| Formula | Space group | Method | Remark | Result |
|---|---|---|---|---|
| ZrH–β-Ga₂O₃(100) interface | - | ML-r2SCAN with HSE06 band edges | this method failed a lab check | electron barrier 0.19 eV |
| C2H2O4Sr | P212121 | ML-r2SCAN and r2SCAN+rVV10 | - | electronic permittivity 2.52 |